Estimates from a network trained on simulations for known or invented materials.

When C$_{11}$H$_{16}$AtClNOPt in No. 2 is calculated with ML-r²SCAN+rVV10, the distance to the next valence band is 0.132 eV. We ran ML-r2SCAN on AlInMgZr in No. 47 and found that its interband ε2 (2 eV) is 22.1.